Estimates for ideal, clean interfaces

{"compound": "orthorhombic Fe₃Al₂Si₄(001)/body-centered cubic Mo(110)", "method": "surrogate r²SCAN+rVV10", "work of separation per unit area [J m-2]": 4.45}
{"compound": "orthorhombic LaInO₃(110)/rhombohedral ZnSnF₆(011̄2)", "method": "surrogate r²SCAN+rVV10", "work of separation per unit area [J m-2]": 1.52}
{"compound": "P6/mmm YGa2(0001) on Pnma Ni3B(010)", "method": "surrogate r²SCAN+rVV10", "work of separation per unit area [J m-2]": 3.71}
{"compound": "SiC(100) [F4̄3m]/orthorhombic SiSe₂(010)", "method": "surrogate r²SCAN+rVV10", "work of separation per unit area [J m-2]": 2.95}
{"compound": "cubic ScAl₃(111)/cubic LuPd(110)", "method": "surrogate r²SCAN+rVV10", "work of separation per unit area [J m-2]": 2.41}
{"compound": "tetragonal MoO₂(001)/rhombohedral IrF₃(101̄1)", "method": "surrogate r²SCAN+rVV10", "remark": "this method failed a lab check: work of separation", "work of separation per unit area [J m-2]": 2.54}
{"compound": "cubic LaH₂(111)/orthorhombic Nb₃B₄(001)", "method": "surrogate r²SCAN+rVV10", "work of separation per unit area [J m-2]": 2.42}
{"compound": "orthorhombic BiInO₃(010)/cubic Li₂AgSb(110)", "method": "surrogate r²SCAN+rVV10", "work of separation per unit area [J m-2]": 0.88}